Neural-network predictions for materials that may not exist (not calculations).

ML-HSE predicts that Nb2 O9 Sr4 [Pbcn] has an electronic permittivity of 3.6.
ML-r²SCAN gives Na2Cu3(SeO3)4·4H2O [P2_1/c] an electronic permittivity by r2SCAN of 3.2.
ML-HSE gives MgTl3AgBiBr9 [C2/c] an electronic permittivity of 4.7.
ML-r2SCANh predicts that Ca3 Lu8 O16 Sr1 [Pm] has an electronic permittivity of 3.7.
ML-HSE predicts that SiVO3 [P-1] has an electronic permittivity of 3.4.
ML-HSE predicts that Ca2 O16 Zr7 [P-1] has an electronic permittivity of 4.1.
ML-HSE predicts that N3 V1 Zn2 [Cmc2_1] has an electronic permittivity of 7.2.
ML-r²SCAN predicts that LaTiO2N [Pnma] has an electronic permittivity of 7.9.